At the ML-r2SCAN+D3 level, amorphous Si39S61 (remark: a learned potential made the glass) shows a ΔEf of -0.6 eV per atom.